Estimated by a model fitted to DFT

film of Pd3Sn(111) (Pm-3m) on Mo3Si(110) (Pm-3n) by estimated r2SCAN+rVV10 -> work of separation 3.7 J/m²
Cmcm TaB(001) on Fm-3m NiO(100) by estimated r2SCAN+rVV10 (remark: this method failed a lab check: work of separation) -> work of separation 2.3 J/m²
film of VTc(111) (Pm-3m) on TiGa3(112) (I4/mmm) by estimated r2SCAN+rVV10 -> work of separation 4.1 J/m²
film of NiAs(10-10) (P6_3/mmc) on Ta6S(001) (C2/c) by estimated r2SCAN+rVV10 -> work of separation 4 J/m²
Fm-3m LaSb(100) on Pm-3m FeCo(110) by estimated r2SCAN+rVV10 -> work of separation 2.2 J/m²
P42/mnm MoO2(101) on P63/mmc Hf(0001) by estimated r2SCAN+rVV10 -> work of separation 4.4 J/m²
Au(111)/GeO2(110) (rutile type) by estimated r2SCAN+rVV10 (remark: this method failed a lab check: a work of adhesion's change between two substrates) -> work of separation 0.6 J/m²
Fm-3m ThO2(111) on P21/c BaO2H2(001) by estimated r2SCAN+rVV10 -> work of separation 1 J/m²
P4/mmm CoPt(001) on P6/mmm LaZn5(10-10) by estimated r2SCAN+rVV10 -> work of separation 3.9 J/m²
film of Ta5B6(010) (Cmmm) on TaRu(110) (P4/mmm) by estimated r2SCAN+rVV10 -> work of separation 6.1 J/m²
film of TbMg(100) (Pm-3m) on Si3N4(10-10) (P31c) by estimated r2SCAN+rVV10 (remark: this method failed a lab check: work of separation) -> work of separation 3.4 J/m²
film of TaAs(103) (I4_1md) on BeTe(110) (F-43m) by estimated r2SCAN+rVV10 (remark: this method failed a lab check: work of separation) -> work of separation 0.3 J/m²
film of PdCoO2(01-12) (R-3m) on Cu2CdSnTe4(103) (I-42m) by estimated r2SCAN+rVV10 (remark: this method failed a lab check: work of separation) -> work of separation 0.9 J/m²
Bi(0001) on CaMoO4(001) (scheelite structure) by estimated r2SCAN+rVV10 (remark: this method failed a lab check: a work of adhesion's change between two substrates) -> work of separation 0.3 J/m²
film of Cu6Sn5(001) (C2/c) on LaAlO3(110) (Pm-3m) by estimated r2SCAN+rVV10 (remark: this method failed a lab check: work of separation) -> work of separation 1 J/m²
film of MoC(11-20) (P-6m2) on BaNiF6(11-20) (R-3m) by estimated r2SCAN+rVV10 (remark: this method failed a lab check: work of separation) -> work of separation 2.6 J/m²
film of Nb3Sn(111) (Pm-3n) on K2O(111) (Fm-3m) by estimated r2SCAN+rVV10 (remark: this method failed a lab check: work of separation) -> work of separation 2.2 J/m²
film of YMg(100) (Pm-3m) on PtSn(10-10) (P6_3/mmc) by estimated r2SCAN+rVV10 -> work of separation 2.5 J/m²
film of Ta2C(0001) (P-3m1) on YSF(0001) (P6_3/mmc) by estimated r2SCAN+rVV10 (remark: this method failed a lab check: work of separation) -> work of separation 1.3 J/m²
Imma BaAg2(011) on Im-3m Ta(110) by estimated r2SCAN+rVV10 -> work of separation 1.9 J/m²
La(111)/rock salt-type VN(110) by estimated r2SCAN+rVV10 (remark: this method has passed no lab check, and failed one on pairs that react) -> work of separation 3.2 J/m²
Pm-3m Pd3Sn(110) on P63/m Nb3Se4(10-10) by estimated r2SCAN+rVV10 -> work of separation 1.8 J/m²
film of Cu(111) (Fm-3m) on BiVO4(110) (C2/c) by estimated r2SCAN+rVV10 (remark: this method failed a lab check: work of separation) -> work of separation 0.9 J/m²
Pm-3m MgAg(100) on P-3m1 PtSe2(0001) by estimated r2SCAN+rVV10 -> work of separation 1.3 J/m²
film of FePt(001) (P4/mmm) on Cu3NbS4(100) (P-43m) by estimated r2SCAN+rVV10 (remark: this method failed a lab check: work of separation) -> work of separation 2.4 J/m²
film of LaB6(111) (Pm-3m) on Au(111) (Fm-3m) by estimated r2SCAN+rVV10 -> work of separation 1.8 J/m²
film of RbCl(110) (Fm-3m) on YOF(0001) (R-3m) by estimated r2SCAN+rVV10 -> work of separation 0.3 J/m²
P4/mmm NbRu(101) on Pm-3m Rb3AuO(110) by estimated r2SCAN+rVV10 (remark: this method failed a lab check: work of separation) -> work of separation 1.8 J/m²
film of Ag2BaSnSe4(001) (I222) on MoO3(100) (Pnma) by estimated r2SCAN+rVV10 -> work of separation 0.3 J/m²
Immm RbO(001) on Fm-3m SrS(100) by estimated r2SCAN+rVV10 -> work of separation 0.2 J/m²
film of YPd3(111) (Pm-3m) on TiGe2(010) (Fddd) by estimated r2SCAN+rVV10 -> work of separation 2.7 J/m²
R-3m LiPb(11-20) on P-3m1 Ba3MgNb2O9(11-20) by estimated r2SCAN+rVV10 (remark: this method failed a lab check: work of separation) -> work of separation 0.8 J/m²